Estimates, from a fitted model

# ML-estimated heat of formation [eV per atom]; ML-estimated modulus of compression [GPa]
LiAlS2 = -1.50 50
Cu(HS)2 [P-3m1] = -0.22 30
Sn₅Zn₆Er₂O₁₉ = -2.21 180
Cu₂O₄Ru = -0.92 160
Ag₀.₇Cu₄.₃Hf = -0.13 150
Ba0.5Cd0.5Ti0.4Zr0.6O3 = -3.09 140
ZnP = -0.30 80
TiNF = -2.43 130